Approximate values from a learned model for known or invented materials (not calculations).

Calculations on Ag2Au2Ge (space group C2/m) with ML-r2SCAN meta-GGA yield a sunlight absorbed by an opaque piece of 30.5 %. Calculations on Ba2YPd4Ga3 (space group P-4m2) with ML-r2SCAN meta-GGA yield a sunlight absorbed by an opaque piece of 40.7 %. With ML-r2SCAN meta-GGA, we obtain for Y3Mg3Zn2Ga (space group P-62m) a sunlight absorbed by an opaque piece of 38.4 %. Calculations on HfRuNiP2 (space group I-4m2) with ML-r2SCAN meta-GGA yield a sunlight absorbed by an opaque piece of 44.3 %. Calculations on Mn₅Al₉Ag₄Au₁₆ (space group Im-3m, no. 229) with ML-r2SCAN meta-GGA yield a sunlight absorbed by an opaque piece of 29.4 %. Calculations on Co7Al (space group Im-3m) with ML-r2SCAN meta-GGA yield a sunlight absorbed by an opaque piece of 31.4 %. Calculations on VSiSb (space group P4/nmm) with ML-r2SCAN meta-GGA yield a sunlight absorbed by an opaque piece of 49.3 %. Calculations on Mo₄Ni₂N (space group Fd-3m, no. 227) with ML-r2SCAN meta-GGA yield a sunlight absorbed by an opaque piece of 35.8 %.